Estimates for ideal, clean interfaces

| crystal | theory | remark | result |
|---|---|---|---|
| LaNi2(110)/NbB2(10-11) interface | ML-estimated r2SCAN+rVV10 | - | work of separation per unit area 3.18 J/m² |
| V(110)/KYS2(10-14) interface | ML-estimated r2SCAN+rVV10 | this method failed a lab check: work of separation | work of separation per unit area 1.7 J/m² |
| Fm-3m Ni(110) on P21/m PbTi3O7(100) | ML-estimated r2SCAN+rVV10 | this method failed a lab check: work of separation | work of separation per unit area 1.25 J/m² |
| HfMo2(100)/LuIr2(100) interface | ML-estimated r2SCAN+rVV10 | - | work of separation per unit area 6.38 J/m² |
| KCuO2(110)/Ba4Ta2O9(0001) interface | ML-estimated r2SCAN+rVV10 | - | work of separation per unit area 0.88 J/m² |
| HfB12(111)/HfTe2(0001) interface | ML-estimated r2SCAN+rVV10 | - | work of separation per unit area 0.5 J/m² |
| Ni2In3(10-10)/PdCoO2(0001) interface | ML-estimated r2SCAN+rVV10 | - | work of separation per unit area 3.72 J/m² |
| Al(111)/Mo3Si(110) interface | ML-estimated r2SCAN+rVV10 | - | work of separation per unit area 4.56 J/m² |
| TaO2(100)/ScRh3(111) interface | ML-estimated r2SCAN+rVV10 | - | work of separation per unit area 2.77 J/m² |
| PdSi(101)/CuInSe2(101) interface | ML-estimated r2SCAN+rVV10 | this method failed a lab check: work of separation | work of separation per unit area 1.04 J/m² |
| AlTaO4(010)/RbSmSe2(10-14) interface | ML-estimated r2SCAN+rVV10 | - | work of separation per unit area 0.97 J/m² |
| HfB2(10-11)/NiS(11-20) interface | ML-estimated r2SCAN+rVV10 | - | work of separation per unit area 2.59 J/m² |
| TaIrTe4(001)/Sr3GaN3(0001) interface | ML-estimated r2SCAN+rVV10 | this method failed a lab check: work of separation | work of separation per unit area 0.55 J/m² |
| P63/mmc PtSb(10-10) on Cmcm SnSe(010) | ML-estimated r2SCAN+rVV10 | this method failed a lab check: work of separation | work of separation per unit area 0.48 J/m² |
| ZrIr3(111)/AuSn4(010) interface | ML-estimated r2SCAN+rVV10 | - | work of separation per unit area 2.63 J/m² |
| Ta(110)/OsO2(110) (rutile structure) stack | ML-estimated r2SCAN+rVV10 | this method has passed no lab check, and failed one on pairs that react | interface separation energy 4.57 J/m² |
| Cmcm YGe(001) on I4/mmm TaNi2(001) | ML-estimated r2SCAN+rVV10 | - | work of separation per unit area 2.88 J/m² |
| ThN(100)/hexagonal MoTe2(0001) interface | ML-estimated r2SCAN+rVV10 | this method failed a lab check: work of separation | work of separation per unit area 1.07 J/m² |
| Pm-3m LuMg(110) on Fm-3m Xe(111) | ML-estimated r2SCAN+rVV10 | this method failed a lab check: work of separation | work of separation per unit area 0.19 J/m² |
| I41md TaP(103) on Pbam Ti9Se2(100) | ML-estimated r2SCAN+rVV10 | - | work of separation per unit area 4.33 J/m² |
| I-4 ZnIn2Se4(001) on Fm-3m NaCl(110) | ML-estimated r2SCAN+rVV10 | - | work of separation per unit area 0.54 J/m² |
| Ni2Si(001)/ZrSi2(010) interface | ML-estimated r2SCAN+rVV10 | - | work of separation per unit area 4.24 J/m² |
| I4/m Zr5Te4(110) on Pnnm Pd2B(101) | ML-estimated r2SCAN+rVV10 | - | work of separation per unit area 1.86 J/m² |
| Co2AlSi2(01-11)/MnAs(10-10) interface | ML-estimated r2SCAN+rVV10 | - | work of separation per unit area 2.03 J/m² |